ML estimates for possibly hypothetical materials (not calculations).

Crystal  Space group  Theory  Result
Ca3Al2P4  C2/c  ML-DFT-r2SCAN  hole polaron binding 34 meV
La5Nb3ZnRu6  P3  ML-DFT-r2SCAN  interband ε2 (1 eV) 42.7